# A fitted model's guesses for materials that may not exist (not simulated directly)

[ML-PBEsol + SOC] V11Cr (Cmmm): electrical resistivity at 300 K = 40.3 μΩ cm
[ML-r²SCAN] (1 0 0) LaAgSn surface (F-43m): ionization potential = 3.53 eV
[ML-r²SCAN+rVV10 with HSE06 band edges] indium (101) contact to ML zirconium trisulfide (remark: this method failed a lab check): n-type SBH = 0.04 eV
[ML-HSE06 + SOC] interface of gallium arsenide with AlxGa1−xAs (x = 0.1875), strained to In0.25Ga0.75As (001) (remark: this method failed a lab check): conduction band offset (second layer relative to the first layer) = 0.13 eV
[ML-r²SCAN+rVV10 with HSE06 band edges] ZnAl2GeSb4 (I-42m), Zn antisite on the Al site, defect formation energy minimized over growth conditions (remark: further charges may be stable): formation energy with the Fermi level at midgap = 0.01 eV
[ML-r²SCAN] a-SiO2/AlO_x/a-HfO2 (3.6×10¹⁴ Al atoms/cm² in the interlayer) (remark: a learned potential made the glass; this method failed a lab check; the HfO2 is largely crystalline): shift in threshold voltage = 0.200 V
[ML-r²SCAN] Zr-Cu-Ni amorphous alloy (29 at.% Cu and 25 at.% Ni, balance Zr) (remark: a learned potential made the glass; the modulus is about 15% above a fully relaxed glass's): Young's modulus of elasticity = 83 GPa
[ML-r²SCAN+U] Cu2AuV3O12 (C2/c): predicted energy band gap = 0.99 eV
[ML-HSE06 + SOC] interface of MgS1−xSex (x = 0.6875) with CdxMg1−xSe (x = 0.125), strained to GaAs (001) (remark: this method failed a lab check): valence band offset (first layer relative to the second layer) = -0.32 eV
[ML-r²SCAN] amorphous K49Sn44Ga7 oxide (remark: a learned potential made the glass): ε(0) = 10.6
[ML-r²SCAN] NaLiLa2Ti4O12 (P1): r2SCAN high-frequency relative permittivity = 5.45
[ML-r²SCAN+rVV10] K2Sn2O3 (Pnma), (100) surface: ionization potential = 4.08 eV
[ML-r²SCAN+rVV10] argon (100) on CaMg2Bi2 (0001) (remark: this method failed a lab check): W_sep = 0.12 J/m^2
[ML-r²SCAN] Sr2TiHfP4 (Pmn21): mh* = 0.80 m₀
[ML-r²SCAN+rVV10 with HSE06 band edges] PtTe (0001)/actinium bromide (10-10) stack (remark: this method failed a lab check): n-type SBH = 1.99 eV
[ML-rev-vdW-DF2] Y3InC2 (I4mm): formation energy = -0.38 eV atom⁻¹